Machine-learning estimates for possibly hypothetical materials (not first-principles results).

We ran ML-DFT-r2SCAN on the (0001) face of silver ruthenium oxide AgRuO3 (space group R-3) (from the bulk band edges) and found that its ionisation energy is 4.92 eV. We ran ML-DFT-r2SCAN on a TiHf gate on a-Al2O3 (remark: a learned potential made the glass) and found that its work per unit area to separate the interface without relaxation is 4.08 J/m². We ran ML-DFT-r2SCAN on a-(TiO2)0.658(Nb2O5)0.268(La2O3)0.074 (remark: a learned potential made the glass) and found that its static dielectric constant ε_0 is 28.0. When TlPd2F5 (space group Imma) is calculated with ML-r2SCAN and HSE06, the static dielectric constant κ is 8.8. When Hf2SiN4 (space group Imma) is calculated with ML-r2SCAN, averaged at 300 K, over all directions, the mean hole effective mass m_h* is 0.86 mₑ. When SrCo(SeO4)2 (space group R-3) is calculated with ML-r2SCAN+U, the formation energy per atom is -1.43 eV/atom. When Cs3Ce3TlGe3S17 (space group R-3m) is calculated with ML-DFT-HSE06, the predicted band-gap energy is 1.00 eV. When W on Ta's site in Sr3Ta4O13 (space group P21) (in the growth that favours it most) is calculated with ML-r2SCAN with HSE06 band edges (remark: further charges may be stable), the formation energy for E_F in the middle of the band gap is -0.57 eV. We ran ML-DFT-r2SCAN on In2NiPd12Pt3Au10 (space group P3m1) and found that its free-carrier plasma frequency is 4.45 eV. We ran ML-SCAN on praseodymium disilicide (space group I4_1/amd) (remark: 4f levels left out) and found that its predicted band-gap energy is 0.00 eV. We ran ML-DFT-HSE06 on Sr6Hf11Si5N14 (space group Pmm2) and found that its predicted band-gap energy is 0.00 eV. When bilayer Nb2PtS6 is calculated with ML-r2SCAN+rVV10 (remark: this method failed a lab check), the work of separation is 0.352 J/m². We ran ML-r2SCAN+rVV10 on the Cs-Hg compound CsHg (space group P6_3/mmc) and found that its predicted band-gap energy is 0.00 eV. When the calcium cobalt tungsten oxide Ca2CoWO6 (space group Cmc2_1) is calculated with ML-r2SCAN+U, the hole effective mass is 8.9 mₑ. We ran ML-DFT-HSE06 on niobium at the hafnium position (NbHf) in HfSnSi2O7 (space group C2) (remark: further charges may be stable) and found that its donor level (+1/0) above E_v is 1.86 eV. We ran ML-DFT-r2SCAN on the Au-Zn-Bi compound Au2Zn2Bi (space group I4/mmm) and found that its elastic shear modulus is 17.2 GPa. We ran ML-DFT-r2SCAN on the La-Mn-Zn compound LaMn3Zn (space group I4mm) and found that its predicted band-gap energy is 0.00 eV. When the (110) face of barium nickel antimonide BaNi2Sb2 (space group I4/mmm) is calculated with ML-BEEF-vdW, on RPBE's structures, the ΔE_ads of S* (DFT, BEEF-vdW) is -1.30 eV. We ran ML-r2SCAN+rVV10 on a-Ga34Se40S26 (remark: a learned potential made the glass) and found that its ΔE_f is -0.53 eV/atom. When the (10-1) surface of Cs3ErTe3 (space group C2/m) is calculated with ML-DFT-r2SCAN, the surface energy γ is 0.14 J/m². When ML SnSe contacted by Sc(0001) is calculated with ML-r2SCAN+rVV10, the energy per unit area to separate the interface into unrelaxed slabs is 4.24 J/m². We ran ML-DFT-HSE06 on Dy(H2PO2)3 (space group C2/m) and found that its high-frequency relative permittivity is 2.55. We ran ML-DFT-r2SCAN on the (102) face of Pd-Rh compound Pd2Rh (space group Pnma) and found that its electron work function is 4.97 eV. We ran ML-r2SCAN+rVV10 with HSE06 band edges on a P-42_1m AgYTe2(101)/P6_3/mmc MoS2(0001) junction and found that its valence-band edge of the film above that of the substrate is 0.37 eV.